| formula | symmetry | functional | result |
|---|---|---|---|
| BeCdGe2P4 | I-4 | ML-r2SCAN meta-GGA | optical permittivity ε_opt 10.4 |
| KPO2NH | R-3 | ML-r2SCAN meta-GGA | optical permittivity ε_opt 2.44 |
| TlICl | I-4m2 | ML-HSE06 hybrid DFT | optical permittivity ε_opt 4.52 |
| Nb3SBr4Cl3 | P3m1 | ML-HSE06 hybrid DFT | optical permittivity ε_opt 5.66 |
| V3Fe3GeO14 | C2/m | ML-r2SCAN meta-GGA | optical permittivity ε_opt 5.27 |
| Ba3BeO4 | R-3c | ML-r2SCAN meta-GGA | optical permittivity ε_opt 3.78 |
| ordered Ca0.25Sr0.75O | Pm-3m | ML-HSE06 hybrid DFT | optical permittivity ε_opt 3.36 |
| In4GeS4 | Pa-3 | ML-HSE06 hybrid DFT | optical permittivity ε_opt 7.12 |
| Rb2MnH5 | P4/mmm | ML-r2SCAN and HSE06 | optical permittivity ε_opt 3.05 |
| ordered Sn0.5Si0.5Te | Pm | ML-r2SCAN and r2SCAN+rVV10 | optical permittivity ε_opt 29.0 |
| ThTeSe | Pnma | ML-HSE06 hybrid DFT | optical permittivity ε_opt 11.2 |
| AgY(SO4)2 | C2/m | ML-HSE06 hybrid DFT | optical permittivity ε_opt 2.61 |
| CS2 (carbon disulfide) | P63mc | ML-HSE06 hybrid DFT | optical permittivity ε_opt 4.07 |
| BaY2MgSi2S9 | P-1 | ML-r2SCAN meta-GGA | ion-clamped dielectric constant (r²SCAN) 5.04 |
| BiNi2O5 | R-3 | ML-r2SCAN+U and HSE06 | optical permittivity ε_opt 7.19 |
| Sr3BiGaO6 | P21/c | ML-r2SCAN meta-GGA | optical permittivity ε_opt 4.13 |
| Y4GaN5 | Pca21 | ML-r2SCAN meta-GGA | ion-clamped dielectric constant (r²SCAN) 7.40 |
| CdAlSbS | Pmn21 | ML-r2SCAN meta-GGA | ion-clamped dielectric constant (r²SCAN) 7.73 |
| Ca2CuZn2As3 | P63/mmc | ML-HSE06 hybrid DFT | optical permittivity ε_opt 10.4 |
| KBaPtBi | Ama2 | ML-r2SCAN and r2SCAN+rVV10 | optical permittivity ε_opt 11.9 |
| BaCN2 (barium cyanamide) | P63/mmc | ML-HSE06 hybrid DFT | optical permittivity ε_opt 3.05 |
| Tm2CuSc4O10 | P21/c | ML-r2SCAN and HSE06 | optical permittivity ε_opt 4.13 |
| Lu9Sc3In20O48 | I4mm | ML-HSE06, on the structure from r2SCAN | optical permittivity ε_opt 3.88 |
| Zr2TiTe2Pb2Se6O8 | Cmcm | ML-r2SCAN meta-GGA | ion-clamped dielectric constant (r²SCAN) 8.7 |
| Mg2Al3TiS8 | R-3m | ML-r2SCAN meta-GGA | ion-clamped dielectric constant (r²SCAN) 5.84 |
| BaGaNbO5 | C2/c | ML-r2SCAN meta-GGA | optical permittivity ε_opt 4.31 |
| CaTi4(AsO4)6 | R-3 | ML-r2SCAN meta-GGA | optical permittivity ε_opt 3.72 |
| UO2(SO4) (uranyl sulfate) | P-1 | ML-r2SCAN meta-GGA | ion-clamped dielectric constant (r²SCAN) 3.15 |
| Dy5H10Cl3O10F2 | P-1 | ML-HSE06, on the structure from r2SCANh | ε∞ (HSE06) 2.97 |
| LaYV2O8 | I-4m2 | ML-r2SCAN meta-GGA | optical permittivity ε_opt 3.94 |
| Ag2WO4 (silver tungstate) | P-1 | ML-r2SCAN meta-GGA | optical permittivity ε_opt 5.11 |
| Sr3Ga(BO3)3 | P212121 | ML-HSE06 hybrid DFT | optical permittivity ε_opt 2.83 |